Predictions of a model fitted to DFT for possibly hypothetical materials

We ran ML-HSE06 hybrid DFT on Cs2Ag3USe6 in Fmmm and found that its estimated least direct gap is 1.15 eV.